Estimates for ideal, clean interfaces

Co2MnSi(111) (Fm-3m) covered by YPt2(111) (Fd-3m) was studied in estimated r²SCAN+rVV10, where its separation work equals 3.7 J m-2.
Within estimated r²SCAN+rVV10, NaScO2(0001) (R-3m) covered by Zr5Si3(10-10) (P6_3/mcm) (remark: this method failed a lab check: work of separation) is found to have a separation work of 0.7 J m-2.
Ir2Si(100) (Pnma) covered by ThTe(110) (Pm-3m) was studied in estimated r²SCAN+rVV10, where its separation work equals 3.9 J m-2.
6H SiC(10-10) covered by InTe(100) (Fm-3m) was studied in estimated r²SCAN+rVV10 (remark: this method failed a lab check: work of separation), where its separation work equals 1.9 J m-2.
Fm-3m HoS(100) on Fd-3m HfW2(100) was studied in estimated r²SCAN+rVV10, where its separation work equals 2.7 J m-2.
HoNiSb(110) (F-43m) covered by CuGaS2(110) (I-42d) was studied in estimated r²SCAN+rVV10, where its separation work equals 1.3 J m-2.
Mn3Ga(001) (I4/mmm) covered by Dy(10-10) (P6_3/mmc) was studied in estimated r²SCAN+rVV10, where its separation work equals 2.6 J m-2.
SrBi2Ta2O9(100) (Cmc2_1) covered by Cs2S3(010) (Cmc2_1) was studied in estimated r²SCAN+rVV10, where its separation work equals 0.5 J m-2.
Within estimated r²SCAN+rVV10, GeTe(110) (Fm-3m) covered by Sr2GeSe4(010) (Ama2) is found to have a separation work of 0.5 J m-2.
P42/mnm IrO2(101) on P4/mmm TaRu(110) was studied in estimated r²SCAN+rVV10, where its separation work equals 5.1 J m-2.
NaAlF4(010) (Cmcm) covered by Ag4SiO4(111) (P4_2/n) was studied in estimated r²SCAN+rVV10, where its separation work equals 0.5 J m-2.
Within estimated r²SCAN+rVV10, Lu2SiO5(10-1) (C2/c) covered by NbP(101) (I4_1md) (remark: this method failed a lab check: work of separation) is found to have a separation work of 1.1 J m-2.
P63/mmc Ru(10-10) on R-3c Ni3C(10-14) was studied in estimated r²SCAN+rVV10, where its separation work equals 4.5 J m-2.
P42/mnm TaO2(110) on R-3m TlErS2(0001) was studied in estimated r²SCAN+rVV10 (remark: this method failed a lab check: work of separation), where its separation work equals 0.5 J m-2.
Fm-3m ThSe(100) on Imm2 Cu2SnTe3(010) was studied in estimated r²SCAN+rVV10, where its separation work equals 1 J m-2.
I4/mcm Mo2B(211) on Pm-3m YbHg(110) was studied in estimated r²SCAN+rVV10, where its separation work equals 2.7 J m-2.
Zr9S2(001) (I4_1/amd) covered by TiTc(100) (Pm-3m) was studied in estimated r²SCAN+rVV10, where its separation work equals 5.5 J m-2.
Within estimated r²SCAN+rVV10, F-43m BP(100) on R3m Ga3PO7(11-20) is found to have a separation work of 2.9 J m-2.
Within estimated r²SCAN+rVV10, NaScO2(10-14) (R-3m) covered by InSb(100) (F-43m) is found to have a separation work of 0.6 J m-2.
Ti3SiC2(0001) (P6_3/mmc) covered by TaSb2(10-1) (C2/m) was studied in estimated r²SCAN+rVV10, where its separation work equals 2.8 J m-2.
ScAl3C3(0001) (P6_3/mmc) covered by MgBe2N2(0001) (P-3m1) was studied in estimated r²SCAN+rVV10, where its separation work equals 0.9 J m-2.
Within estimated r²SCAN+rVV10, W(110) (Im-3m) covered by YSi2(103) (I4_1/amd) is found to have a separation work of 3.7 J m-2.
AuSn4(010) (Ccce) covered by ScNi2(100) (Fd-3m) was studied in estimated r²SCAN+rVV10, where its separation work equals 2.5 J m-2.
Within estimated r²SCAN+rVV10, Ba3Nb2O8(01-12) (R-3m) covered by MoB(001) (I4_1/amd) (remark: this method failed a lab check: work of separation) is found to have a separation work of 0.9 J m-2.
MoSi2(101) (I4/mmm) covered by Nb2C(100) (Pnma) was studied in estimated r²SCAN+rVV10, where its separation work equals 4.1 J m-2.
Pnma Nb2C(011) on I-4 Cu2ZnSnSe4(100) was studied in estimated r²SCAN+rVV10 (remark: this method failed a lab check: work of separation), where its separation work equals 2.7 J m-2.
MnIr(101) (P4/mmm) covered by Rh(111) (Fm-3m) was studied in estimated r²SCAN+rVV10, where its separation work equals 5.2 J m-2.
C(100) (Fd-3m) covered by TlAgTe(100) (Pnma) was studied in estimated r²SCAN+rVV10, where its separation work equals 0.7 J m-2.
LaH2(111) (Fm-3m) covered by Tb(0001) (P6_3/mmc) was studied in estimated r²SCAN+rVV10, where its separation work equals 1.8 J m-2.
Within estimated r²SCAN+rVV10, AlInP2(100) (P-4m2) [zincblende (110)] covered by KMgH3(100) (Pm-3m) is found to have a separation work of 0.6 J m-2.
Fm-3m NiSi2(110) on Pm-3m MgAg(110) was studied in estimated r²SCAN+rVV10, where its separation work equals 1.9 J m-2.
Within estimated r²SCAN+rVV10, P63/mmc Pt2B(0001) on P-3m1 NiTe2(0001) is found to have a separation work of 1.8 J m-2.